Values estimated by a neural network for known or invented materials (not first-principles results):

ML-DFT (r2SCAN) predicts that In2ZrF6 (P-3m1) has an electron band mass of 0.62 m_0.